{"compound": "(11-20)-oriented HfPt6Ag surface", "space_group": "R3m", "method": "ML-DFT-r2SCAN", "vacuum work function [eV]": 4.94}
{"compound": "(31-2)-oriented La6Co2N surface", "space_group": "C2/m", "method": "ML-DFT-r2SCAN", "vacuum work function [eV]": 2.71}
{"compound": "(001)-oriented NiMnTe6 surface", "space_group": "P-1", "method": "ML-DFT-r2SCAN", "vacuum work function [eV]": 4.77}
{"compound": "Li8Hf9Co3Sb12", "space_group": "Fmm2", "system": "(010) surface", "method": "ML-DFT-r2SCAN", "vacuum work function [eV]": 3.55}
{"compound": "(210)-oriented ZrTaCo4 surface", "space_group": "F-43m", "method": "ML-DFT-r2SCAN", "vacuum work function [eV]": 4.16}
{"compound": "Cr5Si3", "space_group": "P63/mcm", "system": "(10-11) surface", "method": "ML-r²SCAN+rVV10", "vacuum work function [eV]": 4.34}
{"compound": "(112)-oriented Y2RhIn8 surface", "space_group": "P4/mmm", "method": "ML-DFT-r2SCAN", "vacuum work function [eV]": 4.07}
{"compound": "(100)-oriented Ni2CuAs surface", "space_group": "Fm-3m", "method": "ML-DFT-r2SCAN", "vacuum work function [eV]": 4.75}
{"compound": "(201)-oriented Ti6SiOs3Pb surface", "space_group": "Pnma", "method": "ML-DFT-r2SCAN", "vacuum work function [eV]": 3.94}
{"compound": "(111)-oriented LaAl3GaRuRh2 surface", "space_group": "I4/mmm", "method": "ML-DFT-r2SCAN", "vacuum work function [eV]": 3.90}
{"compound": "Pd3BiAs", "space_group": "Immm", "system": "(103) surface", "method": "ML-DFT-r2SCAN", "vacuum work function [eV]": 4.52}
{"compound": "(100)-oriented Mn3Cr3Ga2S2 surface", "space_group": "C2/m", "method": "ML-DFT-r2SCAN", "vacuum work function [eV]": 4.33}